Surrogate-model predictions

[ML-r2SCAN+rVV10] TaN (101̄1) [P6̄2m] deposited on Ta₅N₆ (101̄0) [P6₃/mcm]: ideal work of separation = 3.9 J/m^2
[ML-r2SCAN+rVV10] VFeSb (100) [F4̄3m] deposited on SrZrO₃ (100) [Pm3̄m]: ideal work of separation = 1.67 J/m^2
[ML-r2SCAN+rVV10] Tc (101̄0) [P6₃/mmc] deposited on KDyS₂ (101̄4) [R3̄m] (remark: this method failed a lab check: work of separation): ideal work of separation = 1.62 J/m^2
[ML-r2SCAN+rVV10] Bi₄Se₃ (0001) [R3̄m] deposited on CoSi (100) [P2₁3]: ideal work of separation = 0.94 J/m^2